Approximate values: calculated results with some random noise added.

We report the approximate r2SCAN Em (3D) for C migration by the interstitial mechanism in Ir (Fm-3m, fcc) as 1.4 eV.
Approximate HSE06 puts the Em (3D) for migration of the Cl_O–V_O pair in rutile GeO2 (q=+1) at 4.29 eV.
With approximate r2SCAN, the Em (3D) for K_i diffusion in 3C-SiC (q=+1, unpaired electrons: 2) (remark: If the spin changes on the way, to 0 unpaired electrons, the barrier in r2SCAN could be as low as 1.42 eV; If the spin changes on the way, to 0 unpaired electrons, the barrier in HSE06 could be as low as 1.24 eV) is about 1.40 eV.
Q: What is the approximate r2SCAN migration barrier within the (0 0 1) plane for Ta_i diffusion in wurtzite AlN (q=+2, unpaired electrons: 1)? A: 1.42 eV.
The approximate HSE06 data give the migration barrier height along [0 0 1] for Ge migration by the interstitial mechanism in ZrSiO4 (I41/amd, zircon-type, charge +4) (remark: r2SCAN's barrier changed by +0.51 eV from the smaller supercell to the larger, so it may not be converged in the cell's size) as 1.5 eV.
Based on approximate r2SCAN, the Em (3D) for migration of the S_P–V_P pair in zinc-blende InP (q=0) is estimated at about 1.95 eV.
Estimated Em (3D) for Pd_i diffusion in bixbyite Y2O3 (q=0) (approximate HSE06): about 0.1 eV.
Estimated Em (3D) for Hf migration by the interstitial mechanism in Sc2O3 (Ia-3, bixbyite, charge +4) (remark: In r2SCAN another form that isn't compact lies up to 0.1 eV below the one that the barrier counts from) (approximate HSE06): 2.30 eV.
Entry for In_i diffusion in monoclinic ZrO2 (q=+1): approximate r2SCAN migration barrier within the (1 0 0) plane = 2.2 eV.
Turning to As_i diffusion in bixbyite Sc2O3 (q=-1), the approximate HSE06 Em (3D) amounts to about 1.42 eV.
The approximate HSE06 data give the Em (3D) for Sn migration by the vacancy mechanism in ZnTe (F-43m, zinc-blende, on Zn's site, paired with a vacancy of Zn, charge 0) as 1.03 eV.
For the migration barrier height along [0 1 0] for Sn_i diffusion in θ-Al2O3 (q=0), the approximate HSE06 value is about 0.28 eV.
In the approximate r2SCAN description of Ru_i diffusion in bulk 2H-MoS2 (q=0) (remark: At the highest saddle the closed shell isn't the lowest electronic state; If the spin changes on the way, to 2 unpaired electrons, the barrier in r2SCAN could be as low as 0.87 eV; If the spin changes on the way, to 2 unpaired electrons, the barrier in HSE06 could be as low as 0.78 eV), the migration barrier within the (0 0 1) plane is about 1.4 eV.
